Calculated results with some random noise added

approximate HSE06 hybrid DFT predicts that Zr_Hf–v_Hf in monoclinic hafnium oxide in P21/c (remark: the host may rearrange around Zr_Hf–v_Hf(+1); a lower state of Zr_Hf–v_Hf(+1) may be missing; the host may rearrange around Zr_Hf–v_Hf(0)) has a transition level above valence band (+1/0) of 0.34 eV.
approximate HSE06 hybrid DFT gives B_Si–K_i in alpha-quartz silica (remark: the host may rearrange around B_Si–K_i(-2); some electrons of B_Si–K_i(-2) may be the host's own; the host may rearrange around K_i(-1)) a binding energy (positive if they attract) (B_Si(-1) + K_i(-1) → B_Si–K_i(-2)) of -1.14 eV.
approximate r2SCAN meta-GGA predicts that diffusion of interstitial hydrogen in 3C-silicon carbide (+1 charge state) has a migration barrier (in all three dimensions) of 0.1 eV.
approximate HSE06 hybrid DFT predicts that a vacancy of Al next to a vacancy of O in alpha-Al2O3 in R-3c (remark: the host may rearrange around v_Al–v_O(-3)) has a transition level above valence band (-2/-3) of 6.1 eV.
approximate HSE06 hybrid DFT predicts that Y_Zr–v_O in ordered Hf0.5Zr0.5O2 in Pc (an ordered alloy) has a binding energy (positive if they attract) (Y_Zr(-1) + v_O(+1) → Y_Zr–v_O(0)) of 1.19 eV.
approximate HSE06 hybrid DFT predicts that O on N's site next to Sc on Ga's site in wurtzite GaN in P63mc has a binding energy (positive if they attract) (between neutral defects) of 0.17 eV.
approximate HSE06 hybrid DFT gives Y_Al–v_N in w-aluminum nitride a binding energy (positive if they attract) (Y_Al(0) + v_N(-2) → Y_Al–v_N(-2)) of 1.67 eV.